NiSb₂ (Pa3̄)
functional: ML-r²SCAN
rigidity modulus: 53 GPa

amorphous Ga45Zn33Si22 oxide
functional: ML-r2SCAN+rVV10
remark: a learned potential made the glass
density: 4.5 g/cm3

Cu₆SnAs₃S₄F₃ (Cm)
functional: ML-r2SCAN+rVV10
estimated band gap: 0.0 eV

CaInGaBi (R3)
functional: ML-r2SCAN+rVV10
rigidity modulus: 16 GPa